Machine-learning estimates for real and hypothetical materials:

We ran ML-r2SCAN, quasi-harmonic to first order on CsGaP2 in P-421m and found that its mean linear thermal expansion coefficient at 300 K from r2SCAN is 18.1 ppm/K. When LaAl3 in P63/mmc is calculated with ML-r2SCAN, quasi-harmonic to first order, the mean linear thermal expansion coefficient at 300 K from r2SCAN is 12.0 ppm/K. When monoclinic CoSiO3 in #9 is calculated with ML-r2SCAN+U+rVV10, the shear modulus is 32.4 GPa. When triclinic Cu12H12Cl3N2Sb in #2 is calculated with ML-r2SCAN+rVV10, the shear modulus is 9.8 GPa.